Surrogate-model predictions

[estimated r2SCAN+rVV10] CoSi₂(111) on top of Fe₄N(100): ideal work of separation (W_sep) = 4.17 J/m^2
[estimated r2SCAN+rVV10] HfRu(110) on top of BaMg₂As₂(101̄1) (remark: this method failed a lab check: work of separation): ideal work of separation (W_sep) = 1.44 J/m^2
[estimated r2SCAN+rVV10] R-3m LiPb(10-11) on Pnma PdGe(101): ideal work of separation (W_sep) = 1.72 J/m^2
[estimated r2SCAN+rVV10] InGaAs₂(001) [zincblende (100)] on top of Rb₂HgO₂(001): ideal work of separation (W_sep) = 0.6 J/m^2
[estimated r2SCAN+rVV10] Fm-3m Pt(110) on R-3m RbDyS2(0001) (remark: this method failed a lab check: work of separation): ideal work of separation (W_sep) = 0.63 J/m^2
[estimated r2SCAN+rVV10] P21/m ZrTe3(001) on Pm-3m RbAu(110) (remark: this method failed a lab check: work of separation): ideal work of separation (W_sep) = 0.57 J/m^2
[estimated r2SCAN+rVV10] NbIr(100) on top of rhombohedral MoS₂(0001) (remark: this method failed a lab check: work of separation): ideal work of separation (W_sep) = 1.9 J/m^2
[estimated r2SCAN+rVV10] Pnnm FeP2(001) on P21 HfZrO4(102) [ferroelectric hafnia (210)]: ideal work of separation (W_sep) = 1.6 J/m^2
[estimated r2SCAN+rVV10] Cmcm TaB(111) on P42/mnm MnO2(100) (remark: this method failed a lab check: work of separation): ideal work of separation (W_sep) = 3.27 J/m^2
[estimated r2SCAN+rVV10] Ti(0001) on top of ScNi₂(111): ideal work of separation (W_sep) = 5.21 J/m^2
[estimated r2SCAN+rVV10] P-3m1 Hf2N2S(0001) on P21/c SrBiO3(011): ideal work of separation (W_sep) = 1.24 J/m^2
[estimated r2SCAN+rVV10] LaRh(001) on top of Sn(110): ideal work of separation (W_sep) = 2.35 J/m^2
[estimated r2SCAN+rVV10] HoHg(100) on top of SiTe₂(011̄1): ideal work of separation (W_sep) = 2.65 J/m^2
[estimated r2SCAN+rVV10] Ir₃Si₄(100) on top of Ti₂AlN(0001): ideal work of separation (W_sep) = 4.59 J/m^2
[estimated r2SCAN+rVV10] Li₂AgSb(100) on top of BaSe(100): ideal work of separation (W_sep) = 0.82 J/m^2
[estimated r2SCAN+rVV10] Ta₂C(011̄1) on top of DyH₂(111): ideal work of separation (W_sep) = 2.25 J/m^2
[estimated r2SCAN+rVV10] Ni(100) on top of NbAs₂(101̄): ideal work of separation (W_sep) = 3.02 J/m^2
[estimated r2SCAN+rVV10] cubic La(111) on top of Sc₂C(0001): ideal work of separation (W_sep) = 1.9 J/m^2
[estimated r2SCAN+rVV10] Ti₂AlC(0001) on top of V₂O₅(001) (remark: this method failed a lab check: work of separation): ideal work of separation (W_sep) = 4.85 J/m^2
[estimated r2SCAN+rVV10] Li(110)/Al-terminated V₂AlC(0001) stack (remark: this method has passed no lab check, and failed one on pairs that react): separation work = 1.82 J/m^2
[estimated r2SCAN+rVV10] LiPd(0001) on top of KSmS₂(101̄4) (remark: this method failed a lab check: work of separation): ideal work of separation (W_sep) = 1.21 J/m^2
[estimated r2SCAN+rVV10] SrF₂(111) on top of ZnSnF₆(011̄2): ideal work of separation (W_sep) = 0.49 J/m^2
[estimated r2SCAN+rVV10] TaC(100) on top of Cs(100): ideal work of separation (W_sep) = 0.63 J/m^2
[estimated r2SCAN+rVV10] Pt3Sn(111) on BN(110) (zinc blende structure) (remark: this method failed its lab check): separation work = 1.04 J/m^2
[estimated r2SCAN+rVV10] Pt₃Ge₂(001) on top of Pd(100): ideal work of separation (W_sep) = 3.27 J/m^2
[estimated r2SCAN+rVV10] CoAl(110) on top of CuGaS₂(101) (remark: this method failed a lab check: work of separation): ideal work of separation (W_sep) = 1.56 J/m^2
[estimated r2SCAN+rVV10] P6/mmm YbSi2(11-20) on P-3m1 MgI2(0001) (remark: this method failed a lab check: work of separation): ideal work of separation (W_sep) = 0.37 J/m^2
[estimated r2SCAN+rVV10] Ta₂GaC(0001) on top of SmSF(001) (remark: this method failed a lab check: work of separation): ideal work of separation (W_sep) = 2.59 J/m^2
[estimated r2SCAN+rVV10] ZnTe(110) on top of ThSe₂(100): ideal work of separation (W_sep) = 0.21 J/m^2
[estimated r2SCAN+rVV10] P-4m2 AlGaAs2(100) [zincblende (110)] on P4/nmm BiOCl(001): ideal work of separation (W_sep) = 0.34 J/m^2
[estimated r2SCAN+rVV10] YH₂(110) on top of CdZnTe₂(100) [zincblende (110)] (remark: this method failed a lab check: work of separation): ideal work of separation (W_sep) = 1 J/m^2
[estimated r2SCAN+rVV10] Pm-3m YPd3(100) on Fm-3m ThO2(111) (remark: this method failed a lab check: work of separation): ideal work of separation (W_sep) = 1.05 J/m^2